- crystalline OsPt on amorphous HfO2 with 7 O/nm² between them: ML-r²SCAN (remark: a learned potential made the glass; this method failed a lab check) effective work function 6.11 eV
- KTaxSb1−xO3 (x = 0.5)/SrTiO3 heterojunction on a (001) KNbO3 substrate: an ML model of a dielectric-dependent hybrid + SOC (remark: this method failed a lab check) electron barrier from the first layer into the second -0.84 eV
- B2 In1 S1 (space group #160): ML-HSE06 predicted band gap 0.00 eV
- tantalum containing dissolved potassium at 850 kelvin: ML-r²SCAN free energy of segregation to grain boundaries -1.72 eV